Output of a DFT surrogate for possibly hypothetical materials (not first-principles results):

We ran ML-DFT-r2SCAN on Er3Sc2CrAs4P2 (space group P3) and found that its speed of sound (transverse waves) is 3.0 km s⁻¹.
We ran ML-DFT-r2SCAN on Sr3Mg3PdGe2 (space group P-62m) and found that its speed of sound (transverse waves) is 2.5 km s⁻¹.
When Ta₂Nb₅Sn₅RuAu₃ (space group No. 146) is calculated with ML-DFT-r2SCAN, the speed of sound (transverse waves) is 2.3 km s⁻¹.
When Zr₈S₅ (space group No. 107) is calculated with ML-DFT-r2SCAN, the speed of sound (transverse waves) is 3.0 km s⁻¹.
We ran ML-r²SCAN+rVV10 on BaCuInSe₃ (space group No. 11) and found that its speed of sound (transverse waves) is 2.1 km s⁻¹.
We ran ML-DFT-r2SCAN on Rb(H₂SeO₃)(HSeO₃) (space group No. 7) and found that its speed of sound (transverse waves) is 1.9 km s⁻¹.
We ran ML-DFT-r2SCAN on Co₂ZrGa (space group No. 225) and found that its speed of sound (transverse waves) is 3.3 km s⁻¹.
When Cr₄Cu₅Ag₂O₁₆ (space group No. 8) is calculated with ML-DFT-r2SCAN, the speed of sound (transverse waves) is 2.5 km s⁻¹.
When Ba₃ZnW₄O₁₆ (space group No. 1) is calculated with ML-DFT-r2SCAN, the speed of sound (transverse waves) is 2.0 km s⁻¹.
When ScSe2 (space group Immm) is calculated with ML-r²SCAN+rVV10, the speed of sound (transverse waves) is 2.5 km s⁻¹.
When Ti2In2Mo3 (space group C2/m) is calculated with ML-DFT-r2SCAN, the speed of sound (transverse waves) is 2.7 km s⁻¹.
We ran ML-r²SCAN+U on CoFeTeO₆ (space group No. 163) and found that its speed of sound (transverse waves) is 3.6 km s⁻¹.